Task: estimate the ML-DFT-r2SCAN result for As2CuPt2SbZr3 in Imm2, no. 44.
Answer: cohesive energy 5.5 eV per atom

Q: What does ML-r2SCAN + spin-orbit coupling give for AuO6Y3 in P2/m, no. 10?
A: The α (VB spin splitting) is 0.000 eV Å.

Q: What does ML-r2SCAN shifted to the HSE06 gap give for AsGeHO5Sr in P212121, no. 19?
A: The α_dir(589 nm) is 0 per μm.

Q: What does ML-DFT-r2SCAN give for B6MoTiV in P6mm, no. 183?
A: The imaginary part of the dielectric function at 633 nm is 18.

Q: What does ML-HSE06 + spin-orbit coupling give for GaAs/In0.1875Al0.75Ga0.0625P on GaAs(001)?
A: The estimated E_g(In0.1875Al0.75Ga0.0625P) is 2.0 eV.

Task: estimate the ML-HSE06+D3 result for MgIn2GeP4 in I-42m.
Answer: magnetic moment 0.00 μ_B/atom

Task: estimate the ML-r2SCAN+rVV10 result for Rb3Tl2I5 in C2/m.
Answer: energy difference between the first and second conduction bands 0.4 eV

Task: estimate the ML-r2SCAN+rVV10 result for Bi2OSe2 in Immm, no. 71.
Answer: estimated band gap volume deformation potential 2.5 eV

Task: estimate the ML-DFT-HSE06 result for GaS3SeYZn in I-4, no. 82.
Answer: electronic polarizability α_e 24 Å³ per formula unit

Q: What does ML-DFT-r2SCAN give for C2Ge2Ni2Si3Zr in P-6m2, no. 187?
A: The spectral reflectance R(λ) at 650 nm is 50 %.

Task: estimate the ML-DFT-r2SCAN result for Na2Pb2S6U in C2/m, no. 12.
Answer: E_g (r2SCAN, no SOC) 1.0 eV

Task: estimate the ML-r2SCAN+rVV10 and r2SCAN result for BeBr2 (beryllium bromide) in P-3m1, no. 164.
Answer: electron Fröhlich parameter α_e 1.2